Machine-learning estimates, not calculations

At the estimated r2SCAN+rVV10 level, the tetragonal ZrS(001)/orthorhombic GeAsSe(001) interface (remark: this method failed a lab check: work of separation) shows a work of separation of 0.71 J/m².

According to estimated r2SCAN+rVV10, the hexagonal LiPd(10-10)/rhombohedral NaYS<sub>2</sub>(0001) interface (remark: this method failed a lab check: work of separation) has a work of separation of 0.77 J/m².